Output of a DFT surrogate for materials that may not exist:

[ML-r2SCAN] a-SiO2-SrO-Al2O3 (22.7 mol% SrO and 3.1 mol% Al2O3, balance SiO2) (remark: a learned potential made the glass): formation energy per atom (ΔE_f) = -3.04 eV per atom
[ML-r2SCAN+rVV10] CsTlHgS2 (space group P2/c): static relative permittivity = 14.4
[ML-r2SCAN] TiSrF6 (space group P1) (remark: without LO-TO splitting): highest Γ-point phonon frequency = 658 cm-1
[ML-r2SCAN+rVV10 with HSE06 band edges] ZnInSbTe (space group Pca21), Li on In's site (remark: further charges may be stable): (-1/0) charge transition level above the VBM = 0.04 eV
[ML-HSE06 + SOC] Si1−xGex (x = 0.03125)/GaP heterostructure grown on Si(001) (remark: this method failed a lab check): VBO (first layer − the second layer) = 0.12 eV
[ML-r2SCAN] BaSrGa4O8 (space group P-31m), temperature: 300: mean κ_lat at 300 K with no phonon–isotope scattering (r2SCAN phonon BTE) = 1.92 W m⁻¹ K⁻¹
[ML-r2SCAN] Ba3Ag3In (space group Cmcm), (010) face: WF = 2.12 eV
[an ML model of the study of adsorption in HSE06+D4 (starting from r2SCAN+rVV10's structures)] CuGa2 (space group I4/mcm), (110) face: energy change on chlorine adsorption using the HSE06 hybrid functional with Grimme's D4 dispersion = -0.96 eV
[ML-r2SCAN+rVV10] TlMnO2(OH)2 (space group Pc): K_0 = 51.4 GPa
[ML-r2SCAN+rVV10] LiBaBiCl6 (space group P312): effective mass (holes) = 6.6 m0
[ML-r2SCAN+U] Mn2Tl2V2F19 (space group P-1): average electron effective mass = 9.0 m0
[ML-r2SCAN+rVV10] a-GeO2-ZnO-BaO-SnO2 (11 mol% ZnO, 9 mol% BaO and 8 mol% SnO2, balance GeO2) (remark: a learned potential made the glass): formation energy per atom (E_form) = -1.82 eV per atom
[ML-r2SCAN] Mo3Be on amorphous SiO2 (remark: a learned potential made the glass): rigid work of separation = 1.83 J/m2
[ML-r2SCAN+rVV10] amorphous P46Si29Co25 oxide (remark: a learned potential made the glass): Young's modulus (Y) = 59 GPa
[an ML model of the study of a defect (r2SCAN, against HSE06's band edges)] Mg2AlSbN4 (space group Pmn21), Si(Al) (remark: further charges may be stable): defect formation energy for a midgap Fermi level, minimized over the allowed atomic chemical potentials = 0.12 eV
[ML-r2SCAN] CPd6Hf (space group P4/mmm): plasma frequency = 2.56 eV